Estimated by a model fitted to DFT

{"compound": "Y₅Ge₃(0001) [P6₃/mcm]/La₂O₂S(0001) [P3̄m1]", "method": "ML-r²SCAN+rVV10", "remark": "this method failed a lab check: work of separation", "ideal work of separation [J m⁻²]": 1.4}
{"compound": "Cr₂AlC(0001) [P6₃/mmc]/InP(111)B [F4̄3m]", "method": "ML-r²SCAN+rVV10", "remark": "this method failed a lab check: work of separation", "ideal work of separation [J m⁻²]": 3.6}
{"compound": "P4/mmm FePt(001) on P-1 CaGe2O5(100)", "method": "ML-r²SCAN+rVV10", "remark": "this method failed a lab check: work of separation", "ideal work of separation [J m⁻²]": 2.1}
{"compound": "HfTe₃(001) [P2₁/m]/ZnV₂O₆(101̄) [C2/m]", "method": "ML-r²SCAN+rVV10", "remark": "this method failed a lab check: work of separation", "ideal work of separation [J m⁻²]": 0.3}
{"compound": "TiB(101) [Pnma]/PtS(110) [P4₂/mmc]", "method": "ML-r²SCAN+rVV10", "remark": "this method failed a lab check: work of separation", "ideal work of separation [J m⁻²]": 4.7}
{"compound": "NiSi(001) [Pnma]/V₂AlC(0001) [P6₃/mmc]", "method": "ML-r²SCAN+rVV10", "ideal work of separation [J m⁻²]": 4.4}
{"compound": "LiC(112) [Immm]/NiF₂(100) [P4₂/mnm]", "method": "ML-r²SCAN+rVV10", "ideal work of separation [J m⁻²]": 0.7}
{"compound": "Sr(111)/rutile-structured OsO₂(110)", "method": "ML-r²SCAN+rVV10", "remark": "this method has passed no lab check, and failed one on pairs that react", "ideal work of separation [J m⁻²]": 2.9}